Surrogate-model predictions

compound, theory, remark, result
Pm-3m FeRh(100) on Pm-3n V3Ge(100), ML-r2SCAN+rVV10, -, separation work 4.36 J m⁻²
LiZn(100) on a TiN(100) substrate, ML-r2SCAN+rVV10, -, separation work 2.03 J m⁻²
ThIr5(0001) on a FeSn(0001) substrate, ML-r2SCAN+rVV10, -, separation work 4.94 J m⁻²
CoGe2(111) on an Ag2BaS2(0001) substrate, ML-r2SCAN+rVV10, this method failed a lab check: work of separation, separation work 1.01 J m⁻²
monazite-structured LaPO4(010)/Li(110) interface, ML-r2SCAN+rVV10, this method failed a lab check: a work of adhesion's change between two substrates, ideal work of separation (W_sep) 0.81 J m⁻²
P6/mmm CoSn(10-10) on P63/mmc Ti2InN(0001), ML-r2SCAN+rVV10, -, separation work 4.38 J m⁻²
rock salt-structured NbN(001)/CoAl(110) interface, ML-r2SCAN+rVV10, "this method has passed no lab check, and failed one on pairs that react", ideal work of separation (W_sep) 2.59 J m⁻²
Im-3m W(111) on P4/nmm CuMnAs(001), ML-r2SCAN+rVV10, -, separation work 4.29 J m⁻²
Pt(100) on a SrAgP(10-12) substrate, ML-r2SCAN+rVV10, this method failed a lab check: work of separation, separation work 3.03 J m⁻²
CuAu3(100) on a BaHfN2(001) substrate, ML-r2SCAN+rVV10, this method failed a lab check: work of separation, separation work 1.55 J m⁻²
CuTe(001) on a cubic ZnS(110) substrate, ML-r2SCAN+rVV10, this method failed a lab check: work of separation, separation work 0.27 J m⁻²
TiAlN2(001) [rock salt (100)] on a ZnTe(100) substrate, ML-r2SCAN+rVV10, this method failed a lab check: work of separation, separation work 1.06 J m⁻²